# ML estimates for materials that may not exist (not first-principles results)

When Va_{O}× in AlOF [#129] (in the oxygen-rich limit) is calculated with ML-r²SCAN, the defect formation energy is 6.73 eV. We ran ML-r²SCAN on Va_{Pb}× in AcZnPbS3O3 [#1] (in the lead-rich limit) and found that its defect formation energy is 3.10 eV. We ran ML-GGA-PBEsol on a neutral N vacancy in Ti11Nb5N15 [P4mm] (N-rich) and found that its defect formation energy is 0.99 eV. When a neutral N vacancy in Zn3ScN3 [R3m] (N-rich) is calculated with ML-r²SCAN, the defect formation energy is 1.33 eV. When Va_{B}× in Sc2Rh5SbB2 [#127] (in the boron-rich limit) is calculated with ML-r²SCAN, the defect formation energy is 0.73 eV. We ran ML-r²SCAN on a neutral Ca vacancy in SrCaGa4O8 [Imm2] (Ca-rich) and found that its defect formation energy is 10.74 eV. We ran ML-r²SCAN on Va_{O}× in CaMnO3 [#15] (in the oxygen-rich limit) and found that its defect formation energy is 2.58 eV. When a neutral Au vacancy in Ta48AuGe15 [P1] (Au-rich) is calculated with ML-r²SCAN, the defect formation energy is 2.41 eV. We ran ML-r²SCAN on Va_{O}× in La3TlO6 [#36] (in the oxygen-rich limit) and found that its defect formation energy is 2.00 eV. We ran ML-r²SCAN on Va_{Se}× in kesterite Ag2ZnSiSe4 (in the selenium-rich limit) and found that its defect formation energy is 2.34 eV. When Va_{Ti}× in ordered Hf0.5Ti0.5Sb [#123] (in the titanium-rich limit) is calculated with ML-r²SCAN, the defect formation energy is 0.75 eV. When Va_{Te}× in Ca8HgCd3As4Te6 [#164] (in the tellurium-rich limit) is calculated with ML-r2SCAN+rVV10, the defect formation energy is 3.73 eV.